# Machine-learning estimates for possibly hypothetical materials (not first-principles results)

[ML-DFT-r2SCAN] MoSn2 (space group P6222): stiffness coefficient c12 = 70 GPa
[ML-DFT-r2SCAN] Co2NbNi (space group P4/mmm): stiffness coefficient c12 = 177 GPa
[ML-DFT-r2SCAN] F6NiPdRb (space group C2/c): stiffness coefficient c12 = 38 GPa
[ML-DFT-r2SCAN] Zr4TeAs7 (space group P4/nmm): stiffness coefficient c12 = 85 GPa
[ML-r²SCAN+rVV10] Th4Fe2S11 (space group P-1): stiffness coefficient c12 = 51 GPa
[ML-DFT-r2SCAN] As8Cr2ThTiV2 (space group Cm): stiffness coefficient c12 = 48 GPa
[ML-DFT-r2SCAN] Ta2Ni3Zn4Al (space group P-4m2): stiffness coefficient c12 = 121 GPa
[ML-DFT-r2SCAN] HIr2Zn5 (space group Pmm2): stiffness coefficient c12 = 113 GPa
[ML-DFT-r2SCAN] CoMg2Zr (space group F-43m): stiffness coefficient c12 = 59 GPa
[ML-DFT-r2SCAN] Ba5Ga5HfIr4Sn7 (space group Cmmm): stiffness coefficient c12 = 40 GPa
[ML-r²SCAN+rVV10] Se4V (space group P4/mcc): stiffness coefficient c12 = 27 GPa
[ML-DFT-r2SCAN] AlCo3Zr2 (space group R-3m): stiffness coefficient c12 = 87 GPa
[ML-DFT-r2SCAN] O5TaV (space group C2/c): stiffness coefficient c12 = 30 GPa
[ML-DFT-r2SCAN] Ga2ScZr (space group C2/c): stiffness coefficient c12 = 70 GPa
[ML-DFT-r2SCAN] Au4BaCaIn2 (space group R-3m): stiffness coefficient c12 = 56 GPa
[ML-DFT-r2SCAN] Zr3PtN (space group Pm-3m): stiffness coefficient c12 = 105 GPa
[ML-r²SCAN+rVV10] Ca6PdAl5 (space group C2/m): stiffness coefficient c12 = 28 GPa
[ML-DFT-r2SCAN] GeS2 (space group I-42d): stiffness coefficient c12 = 10 GPa
[ML-r²SCAN+rVV10] PS3Y4 (space group Cmmm): stiffness coefficient c12 = 30 GPa
[ML-r²SCAN+rVV10] Y7TiCr28Se37 (space group Imm2): stiffness coefficient c12 = 43 GPa
[ML-DFT-r2SCAN] Ag2SSeSr (space group Cmcm): stiffness coefficient c12 = 38 GPa
[ML-r²SCAN+rVV10] BaFeBi (space group C2/m): stiffness coefficient c12 = 21 GPa
[ML-DFT-r2SCAN] AlInO6Sr2 (space group Fm-3m): stiffness coefficient c12 = 97 GPa
[ML-DFT-r2SCAN] Ag3Mg9Y (space group C2/m): stiffness coefficient c12 = 33 GPa
[ML-r²SCAN+rVV10] InSb3Te6 (space group R3m): stiffness coefficient c12 = 25 GPa
[ML-r²SCAN+rVV10] AsS2Se3Th6 (space group C2/m): stiffness coefficient c12 = 59 GPa
[ML-r²SCAN+U] AlBaO5U (space group C2/c): stiffness coefficient c12 = 60 GPa
[ML-r²SCAN+U] Ru2S7Sr3 (space group Immm): stiffness coefficient c12 = 38 GPa
[ML-DFT-r2SCAN] ZrYGe2Sb2 (space group P4mm): stiffness coefficient c12 = 65 GPa
[ML-DFT-r2SCAN] AgCr2In3 (space group Pmm2): stiffness coefficient c12 = 47 GPa
[ML-r²SCAN+rVV10] AgRbTe3Zr (space group P21/m): stiffness coefficient c12 = 15 GPa
[ML-DFT-r2SCAN] InSc5Zn4 (space group P4/mmm): stiffness coefficient c12 = 62 GPa